# Learned estimates of DFT results for materials that may not exist (not simulated directly)

When RaSrWO5 (space group Pnma) is calculated with ML-r2SCAN, the predicted band gap is 3.19 eV.